Machine-learning estimates, not calculations

When B on Ga's site next to Ge on Ga's site in monoclinic Ga2O3 is calculated with ML-predicted HSE06, the binding energy, neutral complex from neutral partners is 0.08 eV.
When a complex of interstitial K and an extra Si atom between lattice sites at nearest-neighbour separation in diamond cubic Si (Fd-3m) is calculated with ML-estimated HSE06 (remark: shallow levels aren't counted), the E_C − ε(+3/+1) is 0.97 eV.
When the 1NN complex of substitutional I on the O site with a single H interstitial in monoclinic ZrO2 is calculated with ML-estimated HSE06 (remark: shallow levels aren't counted), the energy of the +4/+2 transition above the valence band top is 0.6 eV.
When the La_Hf-Se_O complex in monoclinic HfO2 (P21/c) is calculated with estimated HSE06, the binding energy for all-neutral constituents is 1.62 eV.
We ran estimated HSE06 on a manganese interstitial beside an arsenic atom occupying a silicon site in 4H-SiC (P63mc) and found that its binding energy associated with As_Si(+1) + Mn_i(0) → As_Si–Mn_i(+1) is 0.13 eV.
When W substituting for Al next to an Al_i interstitial in theta-Al2O3 (C2/m) is calculated with ML-predicted HSE06, the binding energy (positive if they attract) (W_Al(-1) + Al_i(-1) → W_Al–Al_i(-2)) is 3.38 eV.
We ran ML-estimated HSE06 on a nearest-neighbor pair of a F interstitial and Y at a Ga site in wurtzite GaN (P63mc) (remark: shallow levels aren't counted) and found that its 0/-1 level, VBM-referenced is 0.63 eV.
When the nearest-neighbour configuration of Ta occupying one Hf site and substitutional Lu on the Zr site in Hf0.5Zr0.5O2 in hafnia's polar orthorhombic form, with Hf and Zr in alternate (001) planes is calculated with estimated HSE06, the binding energy at E_F = the host's own trapped hole's level is 0.01 eV.
When interstitial boron diffusion in Ir (Fm-3m) (fcc) is calculated with surrogate r2SCAN, the migration barrier is 1.4 eV.
We ran ML-HSE06 on F occupying one S site with substitutional As on the Mo site as its nearest neighbour in molybdenite (MoS2) (P63/mmc) (remark: shallow levels aren't counted) and found that its E(0/-1) − E_VBM is 1.14 eV.
We ran ML-estimated HSE06 on C on Si's site next to N on Ge's site in SiGe, ordered as zinc blende (the real alloy is random) (remark: shallow levels aren't counted) and found that its 0/-1 thermodynamic level (from VBM) is 0.65 eV.
When Ta in interstitial configuration, q = +2 in CaF2 (Fm-3m) (fluorite-type) is calculated with surrogate r2SCAN, the migration enthalpy is 2.23 eV.
We ran estimated HSE06 on interstitial Cu with Al substituting for In as its nearest neighbour in bixbyite In2O3 and found that its pair binding energy at total charge +1 is 0.42 eV.
When Zr(i), q = 0 in GaSb (F-43m) (zinc-blende) is calculated with ML-r2SCAN, the migration barrier is 1.47 eV.
When I on interstitial sites in the -1 charge state in rhombohedral YOF is calculated with surrogate r2SCAN, the hopping barrier for long-range diffusion is 1.34 eV.
We ran estimated HSE06 on C substituting for Cu directly beside the Zn-on-Cu substitution in cuprite Cu2O and found that its binding energy in the neutral charge state is 1.02 eV.
We ran ML-predicted r2SCAN on S_Te + V_Te complex [-2] in zinc-blende CdTe and found that its activation energy for migration is 1.8 eV.
When a complex of Ti replacing an Y atom and a Cu atom at an interstitial site in cubic Y2O3 is calculated with ML-predicted HSE06, the complex binding energy, Ti_Y(0) + Cu_i(+1) → Ti_Y–Cu_i(+1) is 0.62 eV.
We ran estimated HSE06 on a nearest-neighbor pair of substitutional La on the Al sublattice and Ga in place of one Al atom in wurtzite AlN (remark: shallow levels aren't counted) and found that its transition level below conduction band (+1/0) is 5.03 eV.
When Sn(i) in the 0 charge state in ZnO (P63mc) (wurtzite) is calculated with ML-estimated r2SCAN, the migration enthalpy is 0.97 eV.
We ran surrogate HSE06 on the S_N-Sr_B pair in cubic BN and found that its binding energy of the neutral pair is 5.01 eV.
We ran estimated HSE06 on a nearest-neighbor pair of interstitial O and a Co interstitial in sinoite (Si2N2O) (remark: shallow levels aren't counted) and found that its ε(+2/+1) − E_V is 0.6 eV.
When Ca on Si's site next to O on N's site in β-Si3N4 (P63/m) is calculated with ML-estimated HSE06, the Fermi-level-dependent binding energy at the valence band's top is 1.25 eV.
We ran ML-predicted HSE06 on W migration by the interstitial mechanism in YF3 (Pnma) (orthorhombic, charge +3) and found that its migration barrier is 2.08 eV.
We ran ML-estimated HSE06 on a complex of Hf replacing an Al atom and Nb in place of one Al atom in rhombohedral LaAlO3 (R-3c) and found that its binding energy associated with Hf_Al(+1) + Nb_Al(+2) → Hf_Al–Nb_Al(+3) is -0.15 eV.
When the B_C-Zn_C pair in C (Fd-3m) is calculated with surrogate HSE06 (remark: shallow levels aren't counted), the transition level above valence band (+1/0) is 0.58 eV.
When Al on Ge's site next to Be on Ge's site in argutite (GeO2) is calculated with estimated HSE06, the binding energy (positive if they attract) (Al_Ge(-1) + Be_Ge(-1) → Al_Ge–Be_Ge(-2)) is -0.14 eV.
We ran surrogate HSE06 on a nearest-neighbor pair of a Cu interstitial and substitutional C on the W sublattice in 2H-WSe2 (remark: shallow levels aren't counted) and found that its transition level above valence band (0/-1) is 0.46 eV.
When the Al_Sn substitutional defect next to Ge substituting for Sn in rutile SnO2 (P42/mnm) is calculated with ML-estimated HSE06, the complex binding energy for total charge -1 is -0.04 eV.
When Ti migration by the interstitial mechanism in BAs (F-43m) (zinc-blende, charge +4) is calculated with estimated r2SCAN, the rate-limiting migration barrier is 2.77 eV.
When F replacing an O atom paired with substitutional Zn on the Si sublattice in α-quartz SiO2 is calculated with estimated HSE06, the binding energy (attraction positive) for F_O(+1) + Zn_Si(-1) → F_O–Zn_Si(0) is 2.76 eV.
We ran surrogate HSE06 on Ca_i in charge state +2 in ZrSiO4 (I41/amd) (zircon-type) and found that its migration barrier is 0.25 eV.